Na24Ti7O25(WO3) (P1, no. 1) by ML-hybrid DFT (HSE06) => ΔHf -2.22 eV per atom
Sc5CrRu2C3Se (I4/mmm, no. 139) by ML-DFT (r2SCAN) => ΔHf -0.72 eV per atom